Estimates, from a fitted model

# ML-estimated bandgap [eV]; ML-estimated heat of formation [eV/atom]; ML-estimated coefficient of linear thermal expansion [×10⁻⁶ K⁻¹]; ML-estimated atomic volume [Å³ per atom]; ML-estimated thermal conductivity [W/(m K)]
Bi2SeBr2O11: 3.79, -0.57, 22.4, 15.1, 1.0
Sn0.81B0.19O2: 3.86, -2.04, 5.2, 11.5, 12
Pr2RbS5Ag3: 2.15, -1.37, 15.1, 24, 0.69
Ba2InSbO6: 3.08, -2.51, 9.7, 14.1, 5.9
Ga0.917In0.083As0.1Sb0.9: 0.63, -0.21, 6.7, 28, 6.9
NiGaS: 0.79, -0.61, 12.7, 15.2, 11
BiIO5: 2.79, -0.64, 13.2, 14.0, 1.8
Sb0.91Bi0.09SI: 1.79, -0.33, 23.9, 30, 0.77
KZnBO3: 4.12, -2.30, 16.8, 13.7, 2.6
Sr3B2N4: 3.49, -1.22, 11.9, 16.4, 3.3
orthorhombic CsSm2Ag3S5 [Cmcm]: 2.28, -1.36, 15.3, 24, 0.58
cubic Cs2In0.82AgBi0.18Br6 [Fm-3m]: 2.26, -1.36, 26.1, 35, 0.39
AgHgBrO: 2.22, -0.47, 17.9, 22, 0.79
Ni0.01B0.99N: 5.53, -1.33, 2.2, 6.8, 290
KF2: 3.19, -1.98, 34.2, 16.6, 1.9
BaNa1.6Ag0.4Te4: 1.08, -0.97, 24.3, 35, 0.52
Eu0.92Ba0.08H2: 1.82, -0.69, 20.0, 14.7, 2.9
ZnCdO2: 2.72, -1.52, 7.1, 12.9, 10
Na2Sr2Al2AsO4F9: 6.32, -3.29, 15.4, 12.5, 1.4
Zr0.94Fe0.17Sn0.06Se2: 0.57, -1.39, 11.4, 24, 1.5
Sr3Si0.6C0.4O: 0.85, -1.40, 13.8, 25, 1.0
Cs0.1K0.9ScS2: 3.14, -2.03, 16.0, 23, 3.0
Rb6BaMn3Sn10S26: 2.05, -0.90, 16.7, 27, 0.75
cubic AlAs0.8Sb0.2 [F-43m]: 1.78, -0.51, 4.3, 24, 24
Ce4In0.98Al0.02SbS9: 1.90, -1.82, 12.5, 24, 0.77
Cs0.5Rb0.5Cl: 8.11, -2.27, 42.3, 36, 0.9
Nb0.95Ta0.05O2F: 3.28, -3.03, 12.6, 14.3, 2.7
Ca3Al6MoP6O24: 3.97, -2.98, 4.6, 14.0, 2.8
HfMgNb2O8: 4.36, -3.20, 6.3, 11.4, 2.2
Ba2CuO2I2: 1.91, -2.09, 19.8, 26, 1.8
H4Cl0.2Br0.8N: 5.62, -0.58, 32.1, 11.3, 1.4
La6Ti2Re3Ni3O22: 1.20, -2.82, 9.3, 12.4, 1.8